Rough figures, taken from calculations and perturbed at random

| Formula | Space group | System | Theory | Transition level above valence band (0/-2) [eV] |
|---|---|---|---|---|
| HfO2 | Pca2_1, #29 | (La_{Hf} + N_{O}) complex | approximate HSE | 2.33 |